Estimates only: a machine-learned model predicted what each named method would give, and no value below is a calculation or measurement. Some random noise has been added.

For the Ca_Ge–Hf_i complex in zinc-blende SiGe (F-43m, ordered alloy structure), the ML-predicted HSE E_bind for neutral defects (positive means attraction) is 2.9 eV.
ML-predicted r²SCAN | one Fe atom in an interstitial position at the boundary between Ge(110) and a film of WSi₂ (MoSi2 type) (remark: an idealized interface) | dopant segregation energy | -3.0 eV
ML-predicted r2SCAN+rVV10 film-substrate work of separation (including relaxation, with the impurity remaining on the surface where it is more stable) for Rh(111) bonded to PtCoO₂(011̄2) with 7.2 atoms/nm² of Si in between (remark: this method has passed no lab check, and failed one on pairs that react): 2.7 J m-2.
For the N-on-Si substitution at the junction of WGe₂ and Si(110) (remark: an idealized interface), the interface segregation energy (referenced to the dopant inside the semiconductor, negative if the best interface site attracts it) expected from ML-predicted r²SCAN is -1.6 eV.
Method: ML-predicted r²SCAN; property: dopant segregation energy (best interface site relative to the semiconductor interior, negative if the interface is preferred); structure: an interstitial Na atom at the Si(001) face beneath a layer of Re (remark: an idealized interface); value: -1.8 eV.
With ML-predicted r2SCAN+rVV10, the work of separation after relaxation for the Pd(001)/RuO₂(100) interface with 10.8 atoms/nm² of F (remark: this method has passed no lab check, and failed one on pairs that react) is 1.74 J m-2.
In the ML-predicted r²SCAN description of the Ag(111)/SrO(001) stack with an amount of O equivalent to 1 ML between the layers (remark: not checked against measurements), the impurity-modified work of separation is 1.1 J m-2.
Estimated E_bind (> 0 is attractive) for neutral pair from neutral constituents for a sodium-for-germanium substitution next to a chromium-for-germanium substitution in α-quartz germania (ML-predicted HSE): about 2.3 eV.
With exchange and correlation described by ML-predicted r²SCAN, the interface segregation energy (referenced to the dopant inside the semiconductor, negative if the best interface site attracts it) for one W atom in an interstitial position at the interface of Hf₅Ge₃ (Mn5Si3 type) on Si(110) (remark: an idealized interface) is -4.0 eV.
[ML-predicted HSE] The pairing energy (positive means attraction) for neutral pair from neutral constituents for Sb_Si-Y_Si in zinc-blende GeSi (F-43m, ordered alloy structure) is 1.5 eV.
As for the Zn(0001)/W₂C(101) interface with H at a coverage of 1/4 ML (remark: this method has passed no lab check, and failed one on pairs that react), the impurity-modified work of separation with ML-predicted r2SCAN+rVV10 comes out at 2.2 J m-2.
